Estimates, from a fitted model

# ML-estimated Debye characteristic temperature [K]; ML-estimated shear modulus [GPa]; ML-estimated average volume per atom [Å³]; ML-estimated formation enthalpy [eV/at.]
P6/mmm Gd$_2$PdGe$_3$ | 280, 46.7, 20.6, -0.89
CaMn6GeO12 | 560, 74, 10.28, -2.20
HoY2 | 210, 25.0, 32.3, -0.08
LuPt2B0.9P0.1 | 250, 65, 15.07, -0.93
Mo$_6$Rh$_6$C | 440, 130, 13.76, -0.19
As$_{0.2}$Pd$_{0.8}$Te$_2$ | 200, 24.7, 24.7, -0.28
Re$_7$V$_3$ | 340, 126, 14.41, -0.13
GdMgPt$_4$ | 250, 69, 17.36, -0.87